A fitted model's guesses for real and hypothetical materials (not calculations):

Task: estimate the ML-r2SCAN result for Gd8Hf4NbRh3 (Pbam).
Answer: predicted band gap 0.00 eV

Q: What does ML-r2SCAN+D3 give for Ce3TlO (Pm-3m)?
A: The predicted band gap is 0.00 eV.

Task: estimate the ML-r2SCAN result for Mn6Rh5Al (Cmmm).
Answer: predicted band gap 0.00 eV

Q: What does ML-r2SCAN give for Ho3NSe3 (C2/c) (remark: 4f levels left out)?
A: The predicted band gap is 1.91 eV.

Q: What does ML-r2SCAN give for ordered Mg0.75Hg0.25Te (P-43m)?
A: The predicted band gap is 1.60 eV.

Task: estimate the ML-r2SCAN+rVV10 result for Cd4Te3S (Pmn21).
Answer: predicted band gap 1.18 eV

Task: estimate the ML-r2SCAN+rVV10 result for CdIn2HgSe5 (P2/m).
Answer: predicted band gap 0.48 eV

Q: What does ML-r2SCAN give for LaYNiPt (C2/m)?
A: The predicted band gap is 0.00 eV.

Q: What does ML-r2SCAN+rVV10 give for CeBr2H4 (C2/m)?
A: The predicted band gap is 0.46 eV.

Q: What does ML-r2SCAN give for Nb3Mn4B7 (Cmcm)?
A: The predicted band gap is 0.00 eV.

Task: estimate the ML-r2SCAN result for K3SmSb2O6 (P-3m1) (remark: 4f levels left out).
Answer: predicted band gap 3.29 eV

Q: What does ML-r2SCAN give for Sr3Ca2Hf10C5N10 (P3m1)?
A: The predicted band gap is 0.00 eV.